To the reader: each result here is what a machine-learned model estimates the named functional would give, not a calculation or measurement. Some random noise has been added.

The segregation energy that ML-estimated r2SCAN assigns to a single H interstitial where amorphous Al2Mg2O5 meets Si(001) (remark: an idealized interface; a learned potential made the glass) is -0.5 eV.
For a system consisting of the Al_i defect at the interface of IrO2 on Si(111) (remark: an idealized interface), the ML-estimated r2SCAN interfacial segregation energy is about -4.2 eV.
Based on ML-estimated r2SCAN+rVV10, the relaxed adhesion energy (work per area to split the interface, minimized over which surface keeps the impurity) for Ti-ended aluminium diboride-type TiB2(0001) coated with Pd(111), with S at a coverage of 0.44 ML at the boundary (remark: this method has passed no lab check, and failed one on pairs that react) is estimated at 1.5 J/m².
For a pair of adjacent defects in Si comprising one Ru atom in place of a host Si atom and Y at a site normally held by Si (remark: all defects neutral), the ML-estimated HSE06 pairwise binding energy is 1.9 eV.
With ML-estimated HSE06, the binding energy (energy released when two neutral defects form a neutral pair) for the nearest-neighbour pair of interstitial Co and N at a site normally held by O in ZnO (P63mc) is 2.77 eV.
According to ML-estimated HSE06, the incremental binding energy (separate cluster and interstitial minus the combined complex, all neutral) for an extra H atom between lattice sites attached to a vacancy with four Zn on neighbouring lattice sites in Si equals 2.1 eV.
The ML-estimated r2SCAN data give the segregation energy (best interface site versus semiconductor bulk, negative values favour pile-up) for an interstitial H atom at the boundary between Ge(001) and a film of RuO2 (rutile type) (remark: an idealized interface) as -1.7 eV.
The predicted binding energy (drop in energy from two distant neutral defects to one neutral pair) for interstitial W immediately neighbouring a substitutional Ta atom in Si, using ML-estimated HSE06, is about 1.8 eV.
As for Zn on the Ge sublattice and a vacancy left by a missing Si atom side by side in SiGe, the neutral-pair binding energy with ML-estimated HSE06 comes out at 1.41 eV.
As for the 1NN complex of Ag occupying one Ge site with one vanadium atom in an interstitial position in SiGe, ordered as zinc blende (the real alloy is random), the binding energy (energy released when two neutral defects form a neutral pair) with ML-estimated HSE06 comes out at about 1.80 eV.
